Estimates, from a fitted model

Columns: ML-estimated Debye θ [K]; ML-estimated shear modulus [GPa]; ML-estimated thermal conductivity [W/(m K)]; ML-estimated highest optical phonon frequency [cm⁻¹]; ML-estimated formation enthalpy [eV per atom]
B<sub>2</sub>Ni<sub>5</sub>Ti<sub>3</sub>: 508 98 12.2 595 -0.54
ZnPtO<sub>3</sub>: 371 65 8.4 632 -1.08
TeP: 195 15.9 2.81 334 0.02
BaNiPF: 292 34.5 6.2 356 -2.06
Er<sub>11</sub>Mg<sub>3</sub>TlRh: 204 27.8 2.41 202 -0.31
TbTaTi: 204 32.4 10.7 216 -0.02
SiAg2HgTe4: 146 13.2 0.498 372 -0.14
HfIrGe: 288 92 6.5 257 -0.92
ZrInIr: 249 54 9.2 221 -0.75
Sr<sub>2</sub>Cr<sub>3</sub>(PO)<sub>2</sub>: 370 59 3.56 532 -1.61
HoPt<sub>2</sub>Si<sub>2</sub>: 246 44.2 21.8 426 -1.07
InPdSc: 254 36.2 15.7 227 -0.82
Ba0.59La0.41B6 (Pm-3m): 791 148 40.1 1105 -0.47
Li<sub>3</sub>Ca<sub>2</sub>SbO<sub>6</sub>: 554 59 3.06 670 -2.53
Sb1.92F0.08Pd: 225 34.3 10.7 208 -0.41
CaGaSi2: 398 39.7 15.6 401 -0.35